Machine-learning estimates, not calculations

We ran surrogate HSE06 on La on Mg's site next to interstitial Ni in MgO (Fm-3m) (remark: shallow levels aren't counted) and found that its (+/0) level relative to the valence band maximum is 6.34 eV. We ran ML-predicted HSE06 on Y on La's site next to interstitial Na in hexagonal La2O3 (P-3m1) (remark: shallow levels aren't counted) and found that its (+/0) level relative to the valence band maximum is 5.02 eV. We ran estimated HSE06 on the H–Mn complex (Hᵢ–Mn_Al) in theta-Al₂O₃ (remark: shallow levels aren't counted) and found that its (2+/+) level relative to the valence band maximum is 1.08 eV. When the Si–P complex (Siᵢ–P_Si) in diamond cubic Si (Fd3̄m, cubic) is calculated with estimated HSE06 (remark: shallow levels aren't counted), the (+/0) level relative to the valence band maximum is 0.44 eV. We ran ML-HSE06 on interstitial C next to interstitial F in beta-Ga2O3 (C2/m) (remark: shallow levels aren't counted) and found that its (2+/+) level relative to the valence band maximum is 0.49 eV. We ran ML-predicted HSE06 on the C–Si complex (Cᵢ–Si_O) in alpha-quartz SiO₂ (remark: shallow levels aren't counted) and found that its (3+/2+) level relative to the valence band maximum is 0.55 eV. When B on Hf's site next to C on O's site in HfZrO4 (Pc) (an ordered alloy) is calculated with ML-HSE06 (remark: shallow levels aren't counted), the (+/3-) level relative to the valence band maximum is 3.7 eV. When a vacancy of Sb next to interstitial Cl in zinc-blende GaSb (F-43m) is calculated with surrogate HSE06 (remark: shallow levels aren't counted), the (0/-) level relative to the valence band maximum is 0.61 eV. When the Te–S complex (Te_O–S_O) in α-quartz GeO₂ is calculated with ML-predicted HSE06 (remark: shallow levels aren't counted), the (3+/2+) level relative to the valence band maximum is 0.54 eV. We ran estimated HSE06 on the Hf–F complex (Hf_Be–F_O) in α-BeO (remark: shallow levels aren't counted) and found that its (+/-) level relative to the valence band maximum is 6.9 eV. We ran estimated HSE06 on the Ti–Hf complex (Ti_Ga–Hf_Ga) in cubic GaP (remark: shallow levels aren't counted) and found that its (2+/+) level relative to the valence band maximum is 0.63 eV. When N on O's site next to interstitial Ni in cubic Y2O3 (Ia-3) is calculated with estimated HSE06 (remark: shallow levels aren't counted), the (6+/5+) level relative to the valence band maximum is 0.49 eV.